TlInBr4 in Pnna was studied in an ML model of a calculation of effective masses (r2SCAN on HSE06's structure, without spin-orbit coupling), where its average hole effective mass equals 2.81 m₀.
Within ML-r2SCAN+rVV10, C$_{18}$H$_{12}$CuKMo$_2$O$_2$ in P$\bar{1}$, no. 2 is found to have a valence-band hole effective mass of 15.1 m₀.
Within ML-r2SCAN+U, Ca$_2$Cs$_2$Br$_3$N$_3$O$_{12}$ in P2$_1$/c, no. 14 is found to have a valence-band hole effective mass of 14.4 m₀.
Within ML-r²SCAN, RbSbO2 in C2/c is found to have a valence-band hole effective mass of 2.33 m₀.
FrGa3 in I-4m2 was studied in ML-r²SCAN, where its valence-band hole effective mass equals 0.235 m₀.
Within ML-r2SCAN+rVV10, Hg$_2$Cd$_2$TeSe$_6$S$_7$ in C2, no. 5 is found to have a valence-band hole effective mass of 1.43 m₀.
Within ML-r²SCAN, AlNa$_2$RbO$_3$ in Pnma, no. 62 is found to have a valence-band hole effective mass of 5.8 m₀.
Within ML-r²SCAN, LiSrBiSe3 in P21/m is found to have a valence-band hole effective mass of 1.07 m₀.
V$_6$Sr$_{13}$F$_{43}$ in R3, no. 146 was studied in ML-r²SCAN, where its valence-band hole effective mass equals 48 m₀.
C$_{12}$H$_{14}$Sn$_2$ in P2$_1$, no. 4 was studied in ML-r2SCAN+rVV10, where its valence-band hole effective mass equals 3.8 m₀.
YBi$_3$Te$_6$ in P2$_1$/m, no. 11 was studied in ML-r2SCAN+rVV10, where its valence-band hole effective mass equals 0.76 m₀.
Np$_3$GdNa$_2$Rb$_2$O$_{14}$ in Pm, no. 6 was studied in ML-r²SCAN, where its valence-band hole effective mass equals 3.9 m₀.
Within ML-r²SCAN, CaLi$_2$Br$_4$ in C2/m, no. 12 is found to have a valence-band hole effective mass of 1.90 m₀.
Within ML-r2SCAN+rVV10, Cd$_2$AgTlAs$_2$S$_6$ in I$\bar{4}$2m, no. 121 is found to have a valence-band hole effective mass of 1.34 m₀.
Within ML-r2SCAN+rVV10, Cs2TcIBr5 in I4mm is found to have a valence-band hole effective mass of 1.79 m₀.
AcY$_2$SbO$_7$ in Imma, no. 74 was studied in ML-r²SCAN, where its valence-band hole effective mass equals 1.41 m₀.